Output of a DFT surrogate for real and hypothetical materials (not calculations).

ML-DD-RSH-CAM predicts that zirconium on the yttrium site in Ca1 Mg1 Nb1 O6 Y1 in #4 (remark: further charges may be stable) has a transition level above valence band (+1/0) of 5.36 eV.
ML-r²SCANh predicts that S6 Si1 Sn2 in #72 (remark: without LO-TO splitting) has a highest zone-center phonon frequency of 562 cm-1.
an ML model of a dielectric-dependent hybrid with spin–orbit coupling gives the NaTa₀.₂₅Nb₀.₇₅O₃–SrTi₀.₇₅Ge₀.₂₅O₃ heterointerface on KTa₀.₂₅Nb₀.₇₅O₃(001) (remark: this method failed a lab check) a hole barrier from the first layer into the second of -0.16 eV.
ML-DFT-r2SCAN predicts that Ag1 O6 Si1 Te1 in #15 (remark: without LO-TO splitting) has a highest zone-center phonon frequency of 785 cm-1.